Surrogate-model predictions

Compound; System; Method; Reaction energy gain for K_i(+1) + O_i(+1) → K_i–O_i(+2) [eV]
monoclinic HfO2; K interstitial with an interstitial O atom as its nearest neighbour; ML-predicted HSE06; 0